Predictions of a model fitted to DFT (not calculations):

ML-DFT (r2SCAN) run on U3HfRbCsO12 (#6) finished: average electron effective mass = 27 mₑ
an ML model of the study of a defect (r2SCAN, against HSE06's band edges) run on ZnWN2 (P63/mmc), interstitial Ga (remark: further charges may be stable) finished: formation energy of the defect with the Fermi level at mid-gap, under growth conditions that favour it = 6.4 eV
ML-r2SCAN on a learned potential's paths run on Ti2CaBaO6 (#107), O vacancy diffusion, ion charge: -2, path: the easiest finished: migration energy barrier = 0.4 eV
ML-DFT (r2SCAN) run on AlOs3Hf2 (#166) finished: ħω_p = 3.8 eV
ML-r2SCAN+rVV10 with HSE06 band edges run on LiNbO3(11−20)/Cu(111) interface finished: Ec − EF at the interface = 0.8 eV
ML-DFT (r2SCAN) run on YWV2(221) (#225) finished: E_surf = 1.5 J/m²
ML-HSE06 with spin–orbit coupling run on GaAs/GaP0.5Sb0.5 on In0.1875Ga0.8125P(001) (remark: this method failed a lab check) finished: VBO (GaAs relative to GaP0.5Sb0.5) = -0.5 eV
ML-hybrid DFT (HSE06) run on Pd2P2S7 (#15) finished: optical permittivity ε_opt = 5.9